Sr₂SiO₄ in Pna2₁, orthorhombic by ML-DFT-HSE06 -> clamped-ion dielectric permittivity ε(∞) 2.94
VAuF₆ in P1̄, triclinic by ML-DFT-HSE06 -> clamped-ion dielectric permittivity ε(∞) 3.12
AlY₂CaO₅Cl in P4/nmm, tetragonal by ML-DFT-r2SCAN -> clamped-ion dielectric permittivity ε(∞) 3.61
PdTlLiF₆ in P4₂nm, tetragonal by ML-DFT-r2SCAN -> clamped-ion dielectric permittivity ε(∞) 2.98
C₂H₂O₄·2H₂O in P2₁/c, monoclinic by ML-DFT-HSE06 -> clamped-ion dielectric permittivity ε(∞) 2.32
NiLuP in F4̄3m, cubic by ML-DFT-HSE06 -> clamped-ion dielectric permittivity ε(∞) 14.3
Sn₂Ti₃O₁₀ in Pbcn, orthorhombic by ML-HSE06, on the structure from r2SCAN -> ion-clamped dielectric constant from the HSE06 hybrid functional 5.15
WK₃O₅ in R3̄m, rhombohedral by ML-DFT-r2SCAN -> ε∞ (r2SCAN) 2.62
LiScCr2O8 in I-4m2 by ML-r2SCANh -> clamped-ion dielectric permittivity ε(∞) 4.18
SrCuB₃Pb₂S₈ in I4̄, tetragonal by ML-DFT-r2SCAN -> ε∞ (r2SCAN) 7.09
V₂Rb₃Cl₉ in P6₃/mmc, hexagonal by ML-r2SCAN+U+rVV10 and HSE06 -> clamped-ion dielectric permittivity ε(∞) 2.94
K6Hg9P3Se12Br8Cl in Pc by ML-DFT-HSE06 -> clamped-ion dielectric permittivity ε(∞) 4.85